In place of calculations or measurements, all entries below give a machine-learned model's estimate of what the named method would yield. Some random noise has been added.

Applied to the H_Sb–Mn_i complex in zincblende gallium antimonide, ML-estimated HSE gives the E_bind (neutral defects, isolated defects minus complex) as 1.95 eV.
The ML-estimated HSE functional places the binding energy (positive if they attract) (between neutral defects) for Na_{Si}–Sr_{Si} in zinc-blende Si0.5Ge0.5 (F-43m, #216, ordered alloy structure) at 2.18 eV.
The predicted association energy (neutral defects, energy cost of separating the pair) for a pair made of W at an interstitial site and Ti at an interstitial site in Si-I, using ML-estimated HSE, is 0.7 eV.
ML-estimated HSE puts the pairing energy for neutral pair from neutral constituents (energy cost of separating the pair) for a substitutional N impurity at the S site neighboring interstitial Sc (N_S–Scᵢ) in 2H-WS₂ (P6₃/mmc, no. 194) at 2.7 eV.
This section concerns Zn on a host lattice site at the junction of Os and Si(111) (remark: an idealized interface), whose interface segregation energy in ML-estimated r²SCAN is about -1.8 eV.
The ML-estimated r²SCAN interfacial segregation energy for an extra O atom between lattice sites where PdGe meets Si(001) (remark: an idealized interface) is about 0.0 eV.
Evaluating the E_bind (neutral pair from neutral constituents, energy released on pairing) for a vacancy of La next to Sn on La's site in rhombohedral LaAlO3 (R-3c) with ML-estimated HSE gives 3.2 eV.
The value we adopt for the ML-estimated HSE binding energy (positive if they attract) (between neutral defects) of Na on Ge's site next to interstitial vanadium in diamond-cubic Ge (Fd-3m) is about 2.6 eV.
Density functional theory with ML-estimated HSE puts the pairing energy (neutral pair from neutral constituents, positive = bound) for a Na–Se defect pair (Na_i–Se_O) in zirconium silicate (ZrSiO4) (I41/amd) at 0.2 eV.
For the segregation energy (final minus initial energy as the dopant leaves the semiconductor interior for the best interface site) for an interstitial H atom at the junction of Hf (hcp) and Si(001) (remark: an idealized interface), the ML-estimated r²SCAN value is -2.16 eV.
What does ML-estimated HSE give for the binding energy (positive if they attract) (between neutral defects) of C substituting for N neighboring interstitial vanadium in β-N4Si3? 4.2 eV.
According to ML-estimated HSE, the binding energy E_b (positive means attraction) for neutral defects for a Cu–C defect pair (Cu_{i}–C_{i}) in zinc-blende SiGe (an ordered alloy) equals 1.6 eV.
The ML-estimated HSE data give the binding energy (positive if they attract) (between neutral defects) for the Mo–P complex (Mo(Ge)–P(Ge)) in α-Ge as 1.6 eV.
ML-estimated r²SCAN+rVV10 | the CoAl(110)/Mo-ended A15-type Mo₃Si(001) junction incorporating 3.5e14 atoms/cm² of Cl (remark: this method has passed no lab check, and failed one on pairs that react) | relaxed film-substrate work of separation | 1.3 J m-2
